Estimated by a model fitted to DFT

estimated r2SCAN+rVV10 predicts that a film of hexagonal TiSe(10-10) on trigonal BeF2(10-11) (remark: this method failed a lab check: work of separation) has a work of separation of 0.8 J/m².
estimated r2SCAN+rVV10 gives Fm-3m SrCl2(111) on P21 Te2O5(10-1) a work of separation of 0.5 J/m².
estimated r2SCAN+rVV10 gives a film of antiperovskite Na3OCl(100) on hexagonal SrCuAs(0001) a work of separation of 1.1 J/m².
estimated r2SCAN+rVV10 gives Pnma MgB4(001) on P63mc BeO(10-10) a work of separation of 1.4 J/m².
estimated r2SCAN+rVV10 predicts that Pnma TiB(101) on Fm-3m ScS(100) has a work of separation of 2.4 J/m².
estimated r2SCAN+rVV10 gives P63/mmc Ta4AlC3(0001) on Fd-3m YRh2(100) a work of separation of 4.3 J/m².
estimated r2SCAN+rVV10 predicts that a film of tetragonal TiAl(001) on tetragonal AlInP2(001) [zincblende (100)] (remark: this method failed a lab check: work of separation) has a work of separation of 3.1 J/m².
estimated r2SCAN+rVV10 predicts that a film of tetragonal Zr3Te(101) on cubic Sc3InN(111) has a work of separation of 2.4 J/m².